Surrogate-model predictions

estimated r2SCAN predicts that the Lu interstitial with charge +3 in zinc-blende ZnTe has a hopping barrier for long-range diffusion of 1.43 eV.
estimated r2SCAN predicts that interstitial chromium diffusion in Al2O3 in R-3c (corundum, charge +1) has an energy barrier for diffusion (excluding formation) of 3.18 eV.
ML-predicted HSE06 gives the interstitial Mn atom in the +3 charge state in 3C-SiC an activation energy for migration of 3.13 eV.
surrogate HSE06 predicts that the +2 state of Cr(i) in SiGe in F-43m (ordered zinc-blende) has a migration barrier of 0.8 eV.
ML-predicted r2SCAN predicts that Br_Ni + V_Ni complex in fcc Ni has a rate-limiting migration barrier of 1.2 eV.
estimated HSE06 gives W interstitial with charge +6 in tetragonal ZrO2 a migration barrier of 3.27 eV.
ML-predicted r2SCAN gives interstitially diffusing Bi [+5] in Hf0.5Zr0.5O2 in hafnia's polar orthorhombic form, with Hf and Zr in alternate (001) planes a migration barrier of 2.33 eV.
estimated r2SCAN meta-GGA gives vanadium interstitial migration in ZnO (+5 charge state) a migration barrier of 1.54 eV.
estimated HSE06 predicts that Br atom at an interstitial site in the +3 charge state in rhombohedral LiTaO3 has a migration barrier of 1.98 eV.
ML-estimated HSE06 predicts that the +1 state of Cr(i) in fluorite CaF2 has a migration enthalpy of 1.97 eV.
ML-r2SCAN predicts that Co_int in the +2 charge state in HfSiO4 in I41/amd (zircon-type) has a long-range migration barrier of 0.58 eV.
ML-predicted r2SCAN predicts that S hopping via vacancies in SnO2 in P42/mnm (rutile, on O's site, paired with a vacancy of O, charge 0) has a rate-limiting migration barrier of 2.99 eV.
ML-r2SCAN predicts that substitutional Cl on the Ti sublattice diffusing with a Ti vacancy in C54 TiSi2 has an activation energy for migration of 3.62 eV.
estimated HSE06 gives C(i)(0) in bixbyite In2O3 an activation energy for migration of 2.25 eV.
surrogate HSE06 gives vacancy-mediated Cl diffusion in GaN in P63mc (wurtzite, on N's site, paired with a vacancy of N, charge +3) a migration barrier of 4.01 eV.
ML-r²SCAN predicts that diffusion of interstitial vanadium in tetragonal tin monoxide in P4/nmm, No. 129 (q=+5) has a migration barrier of 1.14 eV.